Estimated by a model fitted to DFT

compound & symmetry & case & theory & remark & result \\
\hline
polar orthorhombic HfO$_{2}$ & Pca2$_{1}$, #29 & pair made of a strontium-for-hafnium substitution and a lutetium-for-hafnium substitution & ML-estimated HSE06 & shallow levels aren't counted & transition level above valence band (0/-1) 0.89 eV \\
monoclinic ZrO2 & P21/c & P on O's site next to Ti on Zr's site & ML-HSE06 & shallow levels aren't counted & transition level above valence band (+7/+5) 1.32 eV \\